Calculated results with some random noise added

α-Al2O3, N_O with a neighbouring V_O with charge -1 by approximate HSE06 (remark: At the highest saddle the closed shell isn't the lowest electronic state) -> migration barrier (in all three dimensions) 4.94 eV